ML estimates for known or invented materials:

We ran ML-BEEF-vdW, on RPBE's structures on Ga₅Nd₂Pt (100) (space group I4/mmm, No. 139) and found that its BEEF-vdW hydrogen adsorption energy E_ads is -0.21 eV.

We ran ML-r²SCAN with HSE06 band edges on 4H-SiC(0001) contacted by Ru (remark: this method failed a lab check) and found that its n-type Schottky barrier is 1.93 eV.